Machine-learning estimates, not calculations

## cubic FeNi3(111)/trigonal Sc2C(0001) junction
ML-estimated r²SCAN+rVV10 results
work of separation per unit area: 3.9 J/m²

## P21/m Nb2Se3(10-1) on Pnma ZrPtGe(001)
ML-estimated r²SCAN+rVV10 results
work of separation per unit area: 1.13 J/m²

## hexagonal Zr(0001)/cubic MgPd(111) junction
ML-estimated r²SCAN+rVV10 results
work of separation per unit area: 3.33 J/m²

## P4/nmm ZrS(001) on Pm-3n W(100)
ML-estimated r²SCAN+rVV10 results
work of separation per unit area: 3.28 J/m²

## cubic HfC(100)/cubic Ca(110) junction
ML-estimated r²SCAN+rVV10 results
work of separation per unit area: 1.34 J/m²

## P4/mmm MnPd(110) on Im-3m Ta(100)
ML-estimated r²SCAN+rVV10 results
work of separation per unit area: 3.78 J/m²

## C15 NdMg2(100)/cubic TiN(100) junction
ML-estimated r²SCAN+rVV10 results
work of separation per unit area: 1.67 J/m²

## tetragonal CoPt(001)/tetragonal Pd4Se(001) junction
ML-estimated r²SCAN+rVV10 results
work of separation per unit area: 3.8 J/m²

## Ce(111)–ZnTiO3(0001) interface
ML-estimated r²SCAN+rVV10 results
remark: this method failed a lab check: a work of adhesion's change between two substrates
interface separation energy: 2.06 J/m²

## trigonal Sb2Te(0001)/cubic Cs2PtCl6(100) junction
ML-estimated r²SCAN+rVV10 results
remark: this method failed a lab check: work of separation
work of separation per unit area: 0.14 J/m²

## Ag(111)–Sc-terminated ScB2(11−21) interface
ML-estimated r²SCAN+rVV10 results
remark: this method has passed no lab check, and failed one on pairs that react
interface separation energy: 1.75 J/m²

## L12 VIr3(100)/cubic TiRu(111) junction
ML-estimated r²SCAN+rVV10 results
work of separation per unit area: 5.45 J/m²